Machine-learning estimates, not calculations

RbTmS2(10-14) (R-3m) grown on bismuth oxytelluride (103) (I4/mmm) | ML-estimated r2SCAN+rVV10 | ideal work of separation 0.89 J/m^2
lanthanum rhodate (100) (Pnma) grown on zinc fluoride (100) (P42/mnm) | ML-estimated r2SCAN+rVV10 | ideal work of separation 1.8 J/m^2